Rough figures, taken from calculations and perturbed at random

formula; symmetry; system; functional; complex binding energy, Si_Hf(0) + v_O(+2) → Si_Hf–v_O(+2) [eV]
monoclinic HfO2; P21/c; silicon on the hafnium site next to an oxygen vacancy; approximate HSE06; 1.1